Compound, Symmetry, Method, Remark, Result
interface between a-Si0.5Ta0.5O1.93N0.21 and GaN, -, ML-r2SCAN with hybrid band edges, a learned potential made the glass; this method failed a lab check, conduction band discontinuity (barrier for electrons) 1.71 eV
Al4GeO8, P21, ML-r²SCAN, -, electron effective mass 0.45 m_e